Estimates, from a fitted model

# ML-estimated θ_D [K]
La₀.₂Ce₁.₈Re₃Si₅ = 320
Be3Bi2 = 230
Na3CrP3NO9 = 470
P₀.₂As₀.₈ = 240
Li0.07Na0.93NbO3 = 490
RbLa₂AgS₄ = 230
Ti2Fe = 430
W0.46Cr0.54 = 450
SrMnAsHO₅ = 380
Ta₀.₉₁V₀.₀₉ = 250
CoSb₂F₁₂ = 260
NiAg = 290
Al₀.₈₅Ga₀.₁₅HO₂ = 880
LuAsRh = 240
Sm₄TiS₃O₅ = 350
SrGe₂P₂ = 350
DyAl3C3 = 680